Estimates for ideal, clean interfaces

| Formula | Method | Remark | Work of separation [J/m²] |
|---|---|---|---|
| cubic LaS(100)/orthorhombic OsAs2(101) stack | ML-estimated r2SCAN+rVV10 | this method failed a lab check: work of separation | 1.86 |
| Fm-3m Pt(100) on I4/mmm CsAuCl3(001) | ML-estimated r2SCAN+rVV10 | this method failed a lab check: work of separation | 0.45 |
| cubic Au(110)/hexagonal BN(0001) stack | ML-estimated r2SCAN+rVV10 | this method failed a lab check: work of separation | 0.51 |
| orthorhombic CuTe(001)/tetragonal Hf2Si(101) stack | ML-estimated r2SCAN+rVV10 | - | 1.61 |